Machine-learning estimates, not calculations

Task: estimate the surrogate r2SCAN meta-GGA result for diffusion of interstitial I in wurtzite aluminum nitride (q = -1).
Answer: migration barrier 1.32 eV

Task: estimate the ML-estimated HSE06 hybrid DFT result for Ge on Y's site next to Nb on Y's site in cubic Y2O3 (space group Ia-3).
Answer: pair binding energy for Fermi energy at mid-gap (> 0 is attractive) 0.12 eV

Task: estimate the ML-HSE06 hybrid DFT result for diffusion of interstitial Au in anatase titanium dioxide (q = +2).
Answer: migration barrier 1.42 eV

Q: What does ML-predicted HSE06 hybrid DFT give for a Na atom occupying a Hf lattice site adjacent to a Zr atom occupying a Hf lattice site in monoclinic hafnium oxide (remark: shallow levels aren't counted)?
A: The E_c − ε(-/3-) is 4.06 eV.

Q: What does ML-estimated r2SCAN meta-GGA give for diffusion of interstitial Cr in α-quartz silica (q = +1)?
A: The migration barrier is 0.17 eV.

Q: What does estimated HSE06 hybrid DFT give for diffusion of interstitial Br in rhombohedral lanthanum aluminate (q = +3)?
A: The migration barrier is 2.07 eV.

Q: What does estimated HSE06 hybrid DFT give for a K atom occupying a La lattice site adjacent to interstitial Cr in hexagonal lanthanum oxide (remark: shallow levels aren't counted)?
A: The ε(+/0) − E_v is 2.3 eV.

Q: What does estimated HSE06 hybrid DFT give for diffusion of interstitial Mo in 3C-silicon carbide (q = +3)?
A: The migration barrier is 2.82 eV.